According to ML-HSE06, a (110)-oriented AlMgC2 surface in Pna21 (from the bulk band edges) has an ionization energy of 4.31 eV.
At the ML-r2SCAN+rVV10 level, Al2Sr3S6 in C2/c shows a CBM effective mass of 1.07 mₑ.